Predictions of a model fitted to DFT (not first-principles results)

| Compound | Functional | Remark | Result |
|---|---|---|---|
| Al<sub>x</sub>Ga<sub>1−x</sub>As (x = 0.1875)/In<sub>0.375</sub>Al<sub>0.3125</sub>Ga<sub>0.3125</sub>P heterojunction on a (001) GaAs substrate | ML-HSE06 + SOC | this method failed a lab check | VBO (Al<sub>0.1875</sub>Ga<sub>0.8125</sub>As relative to In<sub>0.375</sub>Al<sub>0.3125</sub>Ga<sub>0.3125</sub>P) 0.52 eV |
| GaAs<sub>1−x</sub>P<sub>x</sub> (x = 0.6875)/In<sub>x</sub>Al<sub>1−x</sub>P (x = 0.0625) heterojunction on a (001) GaP substrate | ML-HSE06 + SOC | this method failed a lab check | VBO (GaAs<sub>0.3125</sub>P<sub>0.6875</sub> relative to In<sub>0.0625</sub>Al<sub>0.9375</sub>P) 0.78 eV |
| AlAs<sub>1−x</sub>Sb<sub>x</sub> (x = 0.6875)/InP heterojunction on a (001) In<sub>0.875</sub>Ga<sub>0.125</sub>As substrate | ML-HSE06 + SOC | this method failed a lab check | VBO (AlAs<sub>0.3125</sub>Sb<sub>0.6875</sub> relative to InP) 0.40 eV |
| Si<sub>1−x</sub>Ge<sub>x</sub> (x = 0.3125)/Si<sub>1−x</sub>Ge<sub>x</sub> (x = 0.28125) heterojunction on a (001) Ge substrate | ML-HSE06 + SOC | this method failed a lab check | VBO (Si<sub>0.6875</sub>Ge<sub>0.3125</sub> relative to Si<sub>0.71875</sub>Ge<sub>0.28125</sub>) 0.01 eV |
| Hg<sub>0.5625</sub>Zn<sub>0.3125</sub>Mg<sub>0.125</sub>Se/GaSb heterojunction on a (001) InAs substrate | ML-HSE06 + SOC | this method failed a lab check | VBO (Hg<sub>0.5625</sub>Zn<sub>0.3125</sub>Mg<sub>0.125</sub>Se relative to GaSb) -0.99 eV |
| ZnS<sub>1−x</sub>Se<sub>x</sub> (x = 0.6875)/In<sub>0.1875</sub>Al<sub>0.125</sub>Ga<sub>0.6875</sub>As<sub>0.8125</sub>P<sub>0.1875</sub> heterojunction on a (001) GaAs<sub>0.6875</sub>P<sub>0.3125</sub> substrate | ML-HSE06 + SOC | this method failed a lab check | VBO (ZnS<sub>0.3125</sub>Se<sub>0.6875</sub> relative to In<sub>0.1875</sub>Al<sub>0.125</sub>Ga<sub>0.6875</sub>As<sub>0.8125</sub>P<sub>0.1875</sub>) -1.02 eV |
| In<sub>x</sub>Al<sub>1−x</sub>N (x = 0.125)/In<sub>0.125</sub>Al<sub>0.5625</sub>Ga<sub>0.3125</sub>N heterojunction on a (0001) GaN substrate | ML-HSE06 + SOC | this method failed a lab check | VBO (In<sub>0.125</sub>Al<sub>0.875</sub>N relative to In<sub>0.125</sub>Al<sub>0.5625</sub>Ga<sub>0.3125</sub>N) -0.22 eV |
| In<sub>x</sub>Al<sub>1−x</sub>As (x = 0.4375)/In<sub>x</sub>Al<sub>1−x</sub>P (x = 0.1875) heterojunction on a (001) GaAs substrate | ML-HSE06 + SOC | this method failed a lab check | VBO (In<sub>0.4375</sub>Al<sub>0.5625</sub>As relative to In<sub>0.1875</sub>Al<sub>0.8125</sub>P) 0.69 eV |
| AlAs<sub>1−x</sub>Sb<sub>x</sub> (x = 0.625)/In<sub>0.5</sub>Al<sub>0.5</sub>As<sub>0.5</sub>Sb<sub>0.5</sub> heterojunction on a (001) GaSb substrate | ML-HSE06 + SOC | this method failed a lab check | VBO (AlAs<sub>0.375</sub>Sb<sub>0.625</sub> relative to In<sub>0.5</sub>Al<sub>0.5</sub>As<sub>0.5</sub>Sb<sub>0.5</sub>) -0.04 eV |
| Si<sub>1−x</sub>Ge<sub>x</sub> (x = 0.6875)/Si<sub>1−x</sub>Ge<sub>x</sub> (x = 0.125) heterojunction on a (110) GaAs substrate | ML-HSE06 + SOC | this method failed a lab check | VBO (Si<sub>0.3125</sub>Ge<sub>0.6875</sub> relative to Si<sub>0.875</sub>Ge<sub>0.125</sub>) 0.32 eV |
| AlSb/In<sub>0.125</sub>Al<sub>0.75</sub>Ga<sub>0.125</sub>As<sub>0.1875</sub>Sb<sub>0.8125</sub> heterojunction on a (001) InP substrate | ML-HSE06 + SOC | this method failed a lab check | VBO (AlSb relative to In<sub>0.125</sub>Al<sub>0.75</sub>Ga<sub>0.125</sub>As<sub>0.1875</sub>Sb<sub>0.8125</sub>) 0.00 eV |
| Al<sub>0.75</sub>Ga<sub>0.25</sub>As<sub>0.3125</sub>P<sub>0.6875</sub>/Al<sub>x</sub>Ga<sub>1−x</sub>As (x = 0.6875) heterojunction on a (001) InP substrate | ML-HSE06 + SOC | this method failed a lab check | VBO (Al<sub>0.75</sub>Ga<sub>0.25</sub>As<sub>0.3125</sub>P<sub>0.6875</sub> relative to Al<sub>0.6875</sub>Ga<sub>0.3125</sub>As) -0.17 eV |
| Si0.6875Ge0.1875Sn0.125/Si0.8125Ge0.15625Sn0.03125 on Ge(110) | ML-HSE06 + SOC | this method failed a lab check | VBO (Si<sub>0.6875</sub>Ge<sub>0.1875</sub>Sn<sub>0.125</sub> relative to Si<sub>0.8125</sub>Ge<sub>0.15625</sub>Sn<sub>0.03125</sub>) 0.11 eV |
| Hg<sub>x</sub>Mg<sub>1−x</sub>Se (x = 0.3125)/In<sub>x</sub>Al<sub>1−x</sub>As (x = 0.1875) heterojunction on a (001) InP substrate | ML-HSE06 + SOC | this method failed a lab check | VBO (Hg<sub>0.3125</sub>Mg<sub>0.6875</sub>Se relative to In<sub>0.1875</sub>Al<sub>0.8125</sub>As) -0.77 eV |
| InP0.875Sb0.125/In0.125Al0.625Ga0.25Sb on InAs(001) | ML-HSE06 + SOC | this method failed a lab check | VBO (InP<sub>0.875</sub>Sb<sub>0.125</sub> relative to In<sub>0.125</sub>Al<sub>0.625</sub>Ga<sub>0.25</sub>Sb) -0.49 eV |
| GaAs<sub>1−x</sub>Sb<sub>x</sub> (x = 0.0625)/In<sub>x</sub>Ga<sub>1−x</sub>P (x = 0.5) heterojunction on a (001) GaAs substrate | ML-HSE06 + SOC | this method failed a lab check | VBO (GaAs<sub>0.9375</sub>Sb<sub>0.0625</sub> relative to In<sub>0.5</sub>Ga<sub>0.5</sub>P) 0.58 eV |